crystal, symmetry, system, theory, remark, result
Ca2Rh3Co, P63/mmc, -, ML-r2SCAN meta-GGA, -, estimated band gap with SOC 0.00 eV
Cs3H8N4Na, "P-1, No. 2", -, ML-r2SCAN meta-GGA, -, Pugh's ratio B/G 2.15
AgRuY2, "P4/mmm, No. 123", -, ML-r2SCAN meta-GGA, "probably metallic, and in good metals electrons carry most of the heat", κ_min 0.617 W m-1 K-1
Ga4Sb2TiZn3, "P-4m2, No. 115", -, ML-r2SCAN meta-GGA, -, Poisson's ratio σ 0.286
Mn6Ge2N, P-4m2, -, ML-r2SCAN meta-GGA, -, universal elastic anisotropy (AU) 0.251
Ba2Cu2TeO6Br2, P21/c, -, ML-r²SCAN shifted to the HSE06 gap, -, refractive index n (λ = 589 nm) 1.95
B3BaCsH12, "P21212, No. 18", -, ML-r²SCAN shifted to the HSE06 gap, -, optical absorption coefficient for vertical transitions at a wavelength of 589 nm 0.0 per μm
Ac3Mo4O16F, P-1, Cl on O's site, ML-HSE06 hybrid DFT, further charges may be stable, (0/+) thermodynamic transition level below the conduction band edge 1.57 eV